These calculated values have been blurred a little, so none is exact

Calculations on the zinc–chlorine complex (Zn_Ga–Cl_O) in β-Ga2O3 with approximate HSE06 hybrid DFT yield a binding energy (positive if they attract) (between neutral defects) of 4.4 eV.
Calculations on Ca on Ga's site next to Li on Ga's site in wurtzite GaN in P63mc with approximate HSE06 hybrid DFT (remark: the host may rearrange around Ca_Ga–Li_Ga(0)) yield a binding energy (positive if they attract) (between neutral defects) of 1.89 eV.
With approximate HSE06 hybrid DFT, we obtain for the vacancy–oxygen complex (V_Al–O_As) in zincblende AlAs (remark: v_Al can rearrange into a lower defect) a binding energy (positive if they attract) (O_As(+1) + v_Al(-3) → O_As–v_Al(-2)) of 2.36 eV.
With approximate HSE06 hybrid DFT, we obtain for Ge on Si's site next to Se on Si's site in diamond cubic Si in Fd-3m a binding energy (positive if they attract) (Ge_Si(0) + Se_Si(+2) → Ge_Si–Se_Si(+2)) of 0.2 eV.
With approximate HSE06 hybrid DFT, we obtain for the nitrogen–carbon complex (N_C–C_Si) in 4H-SiC a binding energy (positive if they attract) (between neutral defects) of 1.43 eV.
Calculations on the oxygen–boron complex (O_i–B_Si) in beta-Si3N4 with approximate HSE06 hybrid DFT (remark: B_Si–O_i(+1) can rearrange into a lower defect; B_Si–O_i can rearrange into a lower defect) yield a binding energy (positive if they attract) (B_Si(0) + O_i(+1) → B_Si–O_i(+1)) of 1.65 eV.
With approximate HSE06 hybrid DFT, we obtain for the hydrogen–niobium complex (H_i–Nb_Hf) in baddeleyite-type HfO2 a binding energy (positive if they attract) (between neutral defects) of 2.1 eV.
Calculations on the hydrogen–hydrogen complex (H_i–H_i) in diamond-cubic Ge with approximate HSE06 hybrid DFT yield a binding energy (positive if they attract) (Fermi level at the valence band's top) of 0.95 eV.
Calculations on the vacancy–germanium complex (V_O–Ge_Si) in alpha-quartz SiO2 with approximate HSE06 hybrid DFT (remark: Ge_Si–v_O(+2) may not be converged) yield a binding energy (positive if they attract) (Ge_Si(0) + v_O(+2) → Ge_Si–v_O(+2)) of 0.42 eV.
Calculations on La on Zr's site next to Ti on Hf's site in HfZrO4 in Pc (an ordered alloy) with approximate HSE06 hybrid DFT yield a binding energy (positive if they attract) (La_Zr(-1) + Ti_Hf(0) → La_Zr–Ti_Hf(-1)) of -0.06 eV.
With approximate HSE06 hybrid DFT, we obtain for the hydrogen–vacancy complex (H_i–V_Al) in α-Al2O3 in R-3c (remark: v_Al can rearrange into a lower defect) a binding energy (positive if they attract) (v_Al(-3) + H_i(+1) → v_Al–H_i(-2)) of 2.92 eV.
With approximate HSE06 hybrid DFT, we obtain for the vacancy–indium complex (V_Zn–In_Zn) in wurtzite ZnO a binding energy (positive if they attract) (In_Zn(+1) + v_Zn(0) → In_Zn–v_Zn(+1)) of 0.25 eV.
Calculations on the niobium–aluminum complex (Nb_Ti–Al_Ti) in anatase TiO2 with approximate HSE06 hybrid DFT yield a binding energy (positive if they attract) (between neutral defects) of 2.44 eV.
Calculations on the magnesium–aluminum complex (Mg_C–Al_C) in C in Fd-3m with approximate HSE06 hybrid DFT yield a binding energy (positive if they attract) (Fermi level at the conduction band's bottom) of -2.13 eV.
Calculations on a vacancy of O next to a vacancy of Zn in InGaZnO4 in P2/m (an ordered alloy) with approximate HSE06 hybrid DFT (remark: the host may rearrange around v_Zn(0)) yield a binding energy (positive if they attract) (between neutral defects) of 4.27 eV.
Calculations on Al on Si's site next to P on Si's site in ZrSiO4 in I41/amd with approximate HSE06 hybrid DFT yield a binding energy (positive if they attract) (Al_Si(-1) + P_Si(+1) → Al_Si–P_Si(0)) of 0.01 eV.